Predictions of a model fitted to DFT for possibly hypothetical materials.

[ML-r2SCAN+rVV10 with HSE06 band edges] interface between Sc(0001) and baddeleyite-structured ZrO₂(−111): electron barrier height = 0.86 eV
[ML-r2SCAN meta-GGA] Sr-Au-Ag compound SrAuAg in P-6m2, no. 187, (10-10) slab: specific surface energy = 0.83 J/m2
[ML-r2SCAN with hybrid band edges] amorphous Zr0.8Er0.2O1.63N0.18 on monolayer MoS2 (remark: a learned potential made the glass; this method failed a lab check; 4f levels left out): conduction-edge offset (Zr₀.₈Er₀.₂O₁.₆₃N₀.₁₈ minus MoS₂) = 2.14 eV
[ML-r2SCAN meta-GGA] Re3W on amorphous HfO2 with 7 O/nm² between them (remark: a learned potential made the glass; this method failed a lab check): EWF = 4.71 eV
[ML-r2SCAN+rVV10 with HSE06 band edges] interface between Fe(110) and CaMoO₄(112): electron barrier height = 0.64 eV
[ML-DFT-LDA] Pd-Au-In compound PdAu₄In₂ in Cmmm, no. 65: predicted band-gap energy = 0.00 eV
[ML-r2SCAN+rVV10] In2SiBi2 in C2/m, (010) surface: specific surface energy = 0.43 J/m2
[ML-r2SCAN meta-GGA] crystalline W₃PdC₄ in contact with amorphous ZrO₂ (remark: a learned potential made the glass): W_sep (unrelaxed) = 1.57 J/m2